Machine-learning estimates, not calculations

Formula, Case, Functional, Remark, (+1/0) level measured from the valence band maximum [eV]
Ge-I, P occupying one Ge site next to substitutional Mo on the Ge site, surrogate HSE06, shallow levels aren't counted, 0.74